Machine-learning estimates, not calculations

ML-predicted r2SCAN+rVV10 gives rhombohedral Ni₃C(101̄4) on orthorhombic Pd₂B(110) a W_sep of 3.6 J/m2. ML-predicted r2SCAN+rVV10 predicts that Pm-3m TmIn3(100) on P21/c La2SiO5(100) (remark: this method failed a lab check: work of separation) has a W_sep of 1.1 J/m2. ML-predicted r2SCAN+rVV10 gives tetragonal Pd₄S(001) on rhombohedral BaTiF₆(101̄0) (remark: this method failed a lab check: work of separation) a W_sep of 0.5 J/m2. ML-predicted r2SCAN+rVV10 predicts that hexagonal ZrB₂(101̄1) on hexagonal NbN(101̄0) has a W_sep of 3.1 J/m2. ML-predicted r2SCAN+rVV10 predicts that L12 NbRh₃(100) on cubic CdF₂(110) (remark: this method failed a lab check: work of separation) has a W_sep of 2.1 J/m2. ML-predicted r2SCAN+rVV10 predicts that cubic DyH₂(111) on trigonal Ge₂As₂Te₅(0001) (remark: this method failed a lab check: work of separation) has a W_sep of 1 J/m2. ML-predicted r2SCAN+rVV10 predicts that cubic HoTl(100) on orthorhombic TaVO₅(100) (remark: this method failed a lab check: work of separation) has a W_sep of 2.6 J/m2. ML-predicted r2SCAN+rVV10 gives cubic YbHg(111) on cubic TmAu(111) a W_sep of 2.6 J/m2. ML-predicted r2SCAN+rVV10 predicts that orthorhombic ZrSi(001) on rhombohedral BaTiF₆(011̄2) (remark: this method failed a lab check: work of separation) has a W_sep of 1 J/m2. ML-predicted r2SCAN+rVV10 predicts that I23 Bi12SiO20(100) on P42/nmc ZrO2(001) has a W_sep of 1.4 J/m2. ML-predicted r2SCAN+rVV10 predicts that bcc Nb(110) on cubic TaN(100) has a W_sep of 3.3 J/m2. ML-predicted r2SCAN+rVV10 predicts that α-V₂C(010) on tetragonal TeO₂(101) (remark: this method failed a lab check: work of separation) has a W_sep of 3.6 J/m2. ML-predicted r2SCAN+rVV10 gives cubic YN(100) on orthorhombic BaH₂(011) a W_sep of 0.7 J/m2. ML-predicted r2SCAN+rVV10 predicts that Fm-3m ThGe(100) on P63/mmc YCuO2(11-22) (remark: this method failed a lab check: work of separation) has a W_sep of 1.5 J/m2. ML-predicted r2SCAN+rVV10 predicts that tetragonal Y₂BiO₂(001) on rhombohedral PtTe(0001) has a W_sep of 2 J/m2. ML-predicted r2SCAN+rVV10 predicts that Fm-3m PtIn2(110) on I4/mcm Nb5Si3(110) has a W_sep of 2.9 J/m2.